Neural-network predictions for real and hypothetical materials (not simulated directly):

In₄ScLiS₈ (R3m), Sc vacancy (VSc), at the defect's most favorable μ limit
functional: ML-r2SCAN with HSE06 band edges
remark: further charges may be stable
formation energy with Fermi level in mid gap: 2.16 eV

RhSbP (P2₁/c), Si-on-P substitution (SiP), at the defect's most favorable μ limit
functional: ML-r2SCAN with HSE06 band edges
remark: further charges may be stable
formation energy with Fermi level in mid gap: 0.63 eV

CH₆N₈O₅ (P2₁/m), C vacancy (VC), at the defect's most favorable μ limit
functional: ML-r2SCAN+rVV10 with HSE06 band edges
remark: further charges may be stable
formation energy with Fermi level in mid gap: 2.06 eV

cubic BN, Ge-on-B substitution (GeB)
functional: an ML model of the study of a defect (r2SCAN, against HSE06's band edges)
remark: further charges may be stable
defect's formation energy in mid-gap, under the growth that favours it: 5.16 eV

scheelite-type VTbO₄, O interstitial (Oᵢ), at the defect's most favorable μ limit
functional: ML-r2SCAN with HSE06 band edges
remark: further charges may be stable
formation energy with Fermi level in mid gap: 2.94 eV

V₈NbSn₂GdO₂₈ (Cm), Pd-on-vanadium substitution (Pd_V), at the defect's most favorable μ limit
functional: ML-r2SCAN with HSE06 band edges
remark: further charges may be stable
formation energy with Fermi level in mid gap: 2.78 eV

ordered AgSe₀.₅S₁.₅ (Cc), H interstitial (Hᵢ)
functional: an ML model of the study of a defect (r2SCAN, against HSE06's band edges)
remark: further charges may be stable
defect's formation energy in mid-gap, under the growth that favours it: 1.19 eV

V₂Mg₃O₈ (R3̄m), Te-on-O substitution (Te_O), at the defect's most favorable μ limit
functional: ML-r2SCAN with HSE06 band edges
remark: further charges may be stable
formation energy with Fermi level in mid gap: 3.67 eV

CaMgGe2O6 (C2/c), N on O's site, in the growth that favours it most
functional: ML-r2SCAN with HSE06 band edges
remark: further charges may be stable
formation energy with Fermi level in mid gap: 2.32 eV

Ti₂HfRb₂O₇ (P1̄), Rb vacancy (VRb), at the defect's most favorable μ limit
functional: ML-r2SCAN with HSE06 band edges
remark: further charges may be stable
formation energy with Fermi level in mid gap: 0.34 eV

CsAg2InS3 (P21/c), Br on Cs's site, in the growth that favours it most
functional: ML-r2SCAN with HSE06 band edges
remark: further charges may be stable
formation energy with Fermi level in mid gap: 1.28 eV

Al2AsP (I-42d), S on As's site, in the growth that favours it most
functional: ML-r2SCAN+rVV10 with HSE06 band edges
remark: further charges may be stable
formation energy with Fermi level in mid gap: 0.08 eV

Na3ScV2O8 (Pnnm), O vacancy, in the growth that favours it most
functional: ML-r2SCAN with HSE06 band edges
remark: further charges may be stable
formation energy with Fermi level in mid gap: 0.12 eV

In₂Se₅ (C2/m), Sr-on-In substitution (SrIn)
functional: an ML model of the study of a defect (r2SCAN+rVV10, against HSE06's band edges, with one trapped carrier's self-interaction removed)
remark: further charges may be stable
defect's formation energy in mid-gap, under the growth that favours it: 0.98 eV

La₂BaO₄ (Fd3̄m), F-on-O substitution (FO), at the defect's most favorable μ limit
functional: ML-r2SCAN with HSE06 band edges
remark: further charges may be stable
formation energy with Fermi level in mid gap: -1.11 eV

AsS₂ (P2₁), O-on-S substitution (OS), at the defect's most favorable μ limit
functional: ML-r2SCAN+rVV10 with HSE06 band edges
remark: further charges may be stable
formation energy with Fermi level in mid gap: 0.45 eV